Learned estimates of DFT results for possibly hypothetical materials (not calculations):

[ML-r2SCAN+rVV10] ScAl3N4 (010) [wurtzite (11-20)]/BaMg2Bi2 (10-11) junction: smallest cross-interface atomic separation = 2.07 Å
[ML-r2SCAN+rVV10] Ia-3 La2O3(110) on Pn-3m Cu2O(111): smallest cross-interface atomic separation = 1.82 Å
[ML-r2SCAN+rVV10] SiSe2 (010)/PdSe (001) junction: smallest cross-interface atomic separation = 2.53 Å
[ML-r2SCAN+rVV10] ZrMo2 (111)/MgS (100) junction: smallest cross-interface atomic separation = 2.57 Å
[ML-r2SCAN+rVV10] SiO2 (001) [I-42d]/Al (111) junction: smallest cross-interface atomic separation = 1.75 Å
[ML-r2SCAN+rVV10] SiS2 (010)/Pb (111) junction: smallest cross-interface atomic separation = 3.49 Å
[ML-r2SCAN+rVV10] P63/mmc Ti2AlC(0001) on Pm-3m LaPb3(100): smallest cross-interface atomic separation = 2.86 Å
[ML-r2SCAN+rVV10] Fm-3m Ag(111) on Pnnm FeSe2(001): smallest cross-interface atomic separation = 2.57 Å